Q: What does ML-r²SCAN+rVV10 give for P63/mmc RhTe(10-11) on Fd-3m Ge(100), fit 4 (remark: this method failed a lab check)?
A: The work of separation is 1.62 J/m².

Task: estimate the ML-r²SCAN+rVV10 result for Al₄C₃MnN₃Zn (space group P-4m2).
Answer: estimated band gap 0.00 eV

Task: estimate the ML-DFT-r2SCAN result for Li₄N₈Pa₃U (space group R-3m).
Answer: formation energy -1.50 eV/atom

Q: What does ML-r²SCAN+rVV10 give for monolayer SnS on Zn(0001)?
A: The unrelaxed work of separation is 0.54 J/m².

Q: What does ML-DFT-r2SCAN give for Cu₄NiPdPt₄ (space group P1)?
A: The estimated band gap is 0.00 eV.

Q: What does an ML model of the study of adsorption in HSE06 (starting from r²SCAN's structures) give for Pd₄Sb₄Ti₃(0 1 1) (space group Pm)?
A: The adsorption energy of CO by HSE06 is -1.39 eV.

Q: What does ML-DFT-r2SCAN give for K in Pt at 600 K?
A: The free energy of segregation to grain boundaries is -1.30 eV.

Task: estimate the ML-DFT-r2SCAN result for Hf₂O₁₄PV₃ (space group P2₁/c).
Answer: electronic permittivity by r2SCAN 3.61

Q: What does ML-r²SCAN+rVV10 give for the (11-20) surface of Ra3Ca3As2N2 (space group P63/mmc)?
A: The ionization energy is 2.04 eV.

Task: estimate the ML-DFT-r2SCAN result for the (11-20) surface of NaSc6Sn2N9 (space group R3m).
Answer: surface energy 1.88 J/m2

Task: estimate the ML-DFT-r2SCAN result for LaPd2ZnGa (space group I-4m2).
Answer: estimated band gap 0.00 eV

Task: estimate the ML-DFT-r2SCAN result for La2RuCuC (space group P4/mmm).
Answer: plasma frequency 4.39 eV